# Properties predicted by machine learning for real and hypothetical materials (not simulated directly)

- Ba6P2S3 (C2/m), Cl on S's site: ML-r2SCAN with HSE06 band edges (remark: further charges may be stable) transition level above valence band (+1/0) 1.5 eV
- amorphous Al21Ge18Te61: ML-r2SCAN+rVV10 (remark: a learned potential made the glass) Young's modulus 26 GPa
- yttrium tantalum cobalt boride (YTaCo$_3$B$_6$) (Imm2, no. 44), (100) facet: ML-r2SCAN meta-GGA work function 4.2 eV
- ML PbI$_2$ contacted by Co (0001): ML-r2SCAN+rVV10 with HSE06 band edges (remark: this method failed a lab check) electron barrier 0.0 eV
- Rb2CdCoSb2F12 (R-3m): ML-r2SCAN+U mean electron mass 1.8 m_e
- Ba4Cd2In5Bi7 (P-62m): ML-r2SCAN+rVV10 shear modulus 14 GPa
- a-Si$_{0.8}$Dy$_{0.2}$O$_{1.38}$N$_{0.35}$/GaN gate stack: ML-r2SCAN with hybrid band edges (remark: a learned potential made the glass; this method failed a lab check; 4f levels left out) electron barrier 3.1 eV
- Se$_{71}$Ge$_{20}$As$_9$ glass: ML-r2SCAN+D3 (remark: a learned potential made the glass) predicted gap without tail states 1.8 eV
- NbO$_5$Sb (P2$_1$2$_1$2$_1$, no. 19), point defect V$_{\mathrm{O}}^{0}$, O-rich: ML-r2SCAN meta-GGA defect formation energy 2.8 eV
- Al$_2$O$_3$-La$_2$O$_3$-SiO$_2$-Ta$_2$O$_5$ glass (molar ratio 56.5:24.1:14.8:4.6): ML-r2SCAN meta-GGA (remark: a learned potential made the glass) formation energy -3.3 eV/atom
- Ge$_{0.51}$La$_{0.44}$Ti$_{0.05}$O$_{0.89}$N$_{0.59}$ glass: an ML model of a learned potential density 5.3 g/cm³
- Ca5Pd2 (C2/c), (111) surface: ML-r2SCAN meta-GGA adsorption energy of Cl by r2SCAN -3.2 eV
- thallium nickel molybdenum oxide (TlNiMo$_2$O$_8$) (P$\bar{3}$m1, no. 164): ML-r2SCAN+U bulk modulus 44 GPa
- zinc(II) oxide (F$\bar{4}$3m, no. 216), point defect H$_{\mathrm{O}}$: ML-HSE06 hybrid DFT (remark: further charges may be stable) transition level above valence band (+1/0) 2.3 eV
- SeTe (P1, no. 1): ML-r2SCAN+rVV10 mean lattice thermal conductivity with one isotope of each element at 300 K by the Boltzmann equation in r2SCAN 1.6 W/(m K)
- crystalline W$_3$AlC$_4$ in contact with a-HfO$_2$, with 7 interfacial O atoms per nm²: ML-r2SCAN meta-GGA (remark: a learned potential made the glass; this method failed a lab check) effective work function 4.1 eV
- amorphous N55P24Al21 oxynitride with 50% N: ML-r2SCAN with HSE06's shift (remark: a learned potential made the glass; this method failed a lab check) predicted Tauc gap 4.2 eV
- rubidium sodium scandium chloride (Rb$_2$NaScCl$_6$) (Fm$\bar{3}$m, no. 225), temperature: 300: ML-r2SCAN+rVV10 mean lattice thermal conductivity with one isotope of each element at 300 K by the Boltzmann equation in r2SCAN 0.6 W/(m K)
- Ni2Te (P-3m1), (0001) surface: ML-r2SCAN meta-GGA surface energy 0.1 J/m2
- C$_4$H$_{14}$CdCl$_4$N$_2$ (P2$_1$/c, no. 14), (111) facet, from the bulk band edges: ML-r2SCAN+rVV10 ionization energy 7.2 eV
- Bi$_3$Y in contact with a-ZrO$_2$: ML-r2SCAN meta-GGA (remark: a learned potential made the glass; this method failed a lab check) effective work function 3.8 eV
- Ti$_4$CoPt$_5$ intermetallic (P4/mmm, no. 123): ML-r2SCAN meta-GGA plasma frequency 4.4 eV
- HfMo$_3$O$_7$SeZr$_3$ (Cm, no. 8): ML-r2SCAN meta-GGA shear modulus 83 GPa
- Cs2W3O9(MoO3) (P63): ML-r2SCAN+rVV10 shear modulus 55 GPa
- Cu (001) on YF$_3$ (111): ML-r2SCAN+rVV10 with HSE06 band edges electron barrier 4.0 eV
- AsNaS$_5$Te (P$\bar{1}$, no. 2): ML-r2SCAN meta-GGA energy of formation -0.3 eV/atom
- Co$_{60}$Fe$_{21}$B$_{19}$ glass: ML-r2SCAN meta-GGA (remark: a learned potential made the glass) formation energy 0.0 eV/atom
- O$_{11}$Sb$_2$W$_2$ (R$\bar{3}$m, no. 166): ML-r2SCAN+rVV10 shear modulus 48 GPa
- Fm-3m NaCl(100) on P-4m2 CdZnTe2(100) [zincblende (110)]: ML-r2SCAN+rVV10 with HSE06 band edges valence offset (film less substrate) -2.8 eV
- β-Ga$_{1.25}$Al$_{0.75}$O$_3$/β-ScGa$_{0.5}$In$_{0.5}$O$_3$ heterojunction, coherently strained to (001)-oriented β-Al$_{1.5}$In$_{0.25}$Ga$_{0.25}$O$_3$: an ML model of a dielectric-dependent hybrid with spin–orbit coupling (remark: this method failed a lab check) electron barrier from the first layer into the second -0.3 eV
- potassium sodium plutonium oxide (K$_3$Na$_2$PuO$_6$) (C2/m, no. 12): ML-r2SCAN meta-GGA hole mass 6 m_e
- Hf$_2$MoCu intermetallic (P4/mmm, no. 123): ML-DFT (PBEsol) energy of formation -0.1 eV/atom